Estimated by a model fitted to DFT

Q: What does ML-predicted HSE06 give for the F_As-Si_As complex in zinc-blende GaAs?
A: The binding energy (positive if they attract) (between neutral defects) is 1.15 eV.

Task: estimate the ML-HSE06 result for a nearest-neighbor pair of zinc substituting for magnesium and niobium at a magnesium site in MgO (Fm-3m).
Answer: binding energy (positive if they attract) (Nb_Mg(+3) + Zn_Mg(0) → Nb_Mg–Zn_Mg(+3)) 0.23 eV

Task: estimate the ML-HSE06 result for P on the O sublattice as a nearest neighbour of one C atom in place of a host Sn atom in rutile SnO2.
Answer: binding energy of the pair in charge state +1 2.72 eV

Q: What does ML-HSE06 give for a complex of Sn at a site normally held by Al and Ni at an interstitial site at nearest-neighbour separation in alpha-Al2O3 (R-3c)?
A: The binding energy for Sn_Al(+1) + Ni_i(0) → Sn_Al–Ni_i(+1) is 0.61 eV.

Task: estimate the ML-HSE06 result for a vacancy left by a missing O atom directly beside one Cu atom in an interstitial position in cubic In2O3.
Answer: neutral-state association energy 0.73 eV

Task: estimate the ML-predicted HSE06 result for the As_Hf-Y_Hf pair in monoclinic HfO2 (P21/c).
Answer: binding energy (positive if they attract) (As_Hf(-3) + Y_Hf(-1) → As_Hf–Y_Hf(-4)) -0.44 eV

Task: estimate the estimated HSE06 result for F on the O site beside As on the Ti site in rutile TiO2 (P42/mnm).
Answer: binding energy (positive if they attract) (As_Ti(-1) + F_O(+1) → As_Ti–F_O(0)) 0.19 eV

Task: estimate the ML-HSE06 result for one P atom in place of a host C atom paired with S on the Si sublattice at nearest-neighbour distance in 4H-SiC (P63mc).
Answer: pair binding energy at total charge +1 1.03 eV

Q: What does surrogate HSE06 give for B on Ga's site next to P on Zn's site in crystalline InGaZnO4, with Ga and Zn ordered in rows?
A: The neutral binding energy is 0.39 eV.

Q: What does ML-predicted HSE06 give for copper replacing a molybdenum atom paired with a Na_i interstitial in 2H-MoS2 (P63/mmc)?
A: The binding energy (positive if they attract) (Cu_Mo(-2) + Na_i(+1) → Cu_Mo–Na_i(-1)) is 1.06 eV.

Task: estimate the ML-estimated HSE06 result for an extra, interstitial F atom paired with a H interstitial in diamond cubic Si (Fd-3m).
Answer: binding energy (Fermi level at the conduction band's bottom) 0.89 eV

Task: estimate the ML-estimated HSE06 result for Ag on Sc's site next to Cl on O's site in bixbyite Sc2O3.
Answer: defect-pair binding energy for Ag_Sc(0) + Cl_O(+1) → Ag_Sc–Cl_O(+1) 1.16 eV